Surrogate-model predictions for possibly hypothetical materials (not first-principles results).

Task: estimate the ML-r²SCAN+rVV10 result for MgAg₂SiTe₄ in I4̄2m, #121 (evaluated at temperature T = 300 K).
Answer: lattice thermal conductivity κ_pure of isotopically pure material 1.01 W/m-K

Task: estimate the ML-B3LYP result for Au₂SrO₄ in I4₁/a, #88.
Answer: optical dielectric constant 5.34

Task: estimate the ML-r²SCAN with HSE06 band edges result for the TiAl₃/Si(001) interface, with Pd segregation (remark: this method failed a lab check).
Answer: barrier height Φ_Bn 0.45 eV

Q: What does ML-r²SCANh give for YAgSe₂ in P3̄m1, #164?
A: The optical dielectric constant is 7.63.

Task: estimate the ML-r²SCAN with hybrid band edges result for the Sc₀.₅Si₀.₅O₀.₇N₀.₇/4H-SiC interface (remark: a learned potential made the glass; this method failed a lab check).
Answer: electron injection barrier 1.02 eV

Q: What does ML-hybrid DFT (HSE06) give for amorphous Si₁₉.₁La₁₇.₂Sc₁.₉O₅₁.₂N₁₀.₅ (remark: a learned potential made the glass)?
A: The predicted bandgap with tail states is 4.59 eV.

Task: estimate the ML-r²SCAN+D3 result for amorphous Ga33Si22S45 (remark: a learned potential made the glass).
Answer: predicted bandgap without tail states 1.93 eV

Q: What does ML-DFT (r2SCAN) give for InGaS3 in P1?
A: The ε_elec from r2SCAN is 5.54.